# ML estimates for materials that may not exist (not calculations)

We ran ML-r²SCAN+rVV10 on amorphous Ni86Zr14 oxide (remark: a learned potential made the glass) and found that its mean coordination of the cations is 4.98.
When amorphous Te40Mo31La29 oxynitride with 28% N is calculated with ML-r²SCAN+rVV10 (remark: a learned potential made the glass), the mean coordination of the cations is 5.26.
When amorphous Si<sub>0.4</sub>B<sub>0.35</sub>Al<sub>0.25</sub>O<sub>1.154</sub>N<sub>0.364</sub> is calculated with ML-r²SCAN+rVV10 (remark: a learned potential made the glass), the mean coordination of the cations is 3.68.
When amorphous 45.1TiO<sub>2</sub>-22La<sub>2</sub>O<sub>3</sub>-32.9WO<sub>3</sub> (mol%) is calculated with ML-r²SCAN+rVV10 (remark: a learned potential made the glass), the mean coordination of the cations is 6.18.
We ran ML-r²SCAN+rVV10 on amorphous Al52Si27Y21 oxynitride with 5% N (remark: a learned potential made the glass) and found that its mean coordination of the cations is 4.74.
When amorphous Si<sub>0.5</sub>Ca<sub>0.43</sub>Hf<sub>0.07</sub>O<sub>0.674</sub>N<sub>0.597</sub> is calculated with ML-r²SCAN+rVV10 (remark: a learned potential made the glass), the mean coordination of the cations is 4.97.
When amorphous 85Ga<sub>2</sub>O<sub>3</sub>-15Al<sub>2</sub>O<sub>3</sub> (mol%) is calculated with ML-r²SCAN+rVV10 (remark: a learned potential made the glass), the mean coordination of the cations is 4.60.
We ran ML-r²SCAN+rVV10 on amorphous La43Zr40Al17 oxide (remark: a learned potential made the glass) and found that its mean coordination of the cations is 6.26.
When amorphous La52Fe28Ge20 oxide is calculated with ML-r²SCAN+rVV10 (remark: a learned potential made the glass), the mean coordination of the cations is 5.90.
When amorphous Sn54Si37Mg9 oxide is calculated with ML-r²SCAN+rVV10 (remark: a learned potential made the glass), the mean coordination of the cations is 5.01.
We ran ML-r²SCAN+rVV10 on amorphous 50HfO<sub>2</sub>-26SnO<sub>2</sub>-24GeO<sub>2</sub> (mol%) (remark: a learned potential made the glass) and found that its mean coordination of the cations is 5.80.
When amorphous Hf79Ti12Co9 oxide is calculated with ML-r²SCAN+rVV10 (remark: a learned potential made the glass), the mean coordination of the cations is 6.21.
We ran ML-r²SCAN+rVV10 on amorphous Ca44La35S21 oxide (remark: a learned potential made the glass) and found that its mean coordination of the cations is 5.78.
We ran ML-r²SCAN+rVV10 on amorphous Se oxynitride with 11% N (remark: a learned potential made the glass) and found that its mean coordination of the cations is 4.23.
When amorphous 47Ta<sub>2</sub>O<sub>5</sub>-31Nb<sub>2</sub>O<sub>5</sub>-22Bi<sub>2</sub>O<sub>3</sub> (mol%) is calculated with ML-r²SCAN+rVV10 (remark: a learned potential made the glass), the mean coordination of the cations is 5.69.
When amorphous 53WO<sub>3</sub>-47TeO<sub>2</sub> (mol%) is calculated with ML-r²SCAN+rVV10 (remark: a learned potential made the glass), the mean coordination of the cations is 4.75.